Surrogate-model predictions

At the estimated r2SCAN+rVV10 level, P213 ZrOS(100) on F-43m NbFeSb(100) shows an interfacial work of separation of 2.38 J m-2.
At the estimated r2SCAN+rVV10 level, Im-3m K(110) on Pnma GdAlO3(001) (remark: this method failed a lab check: work of separation) shows an interfacial work of separation of 0.62 J m-2.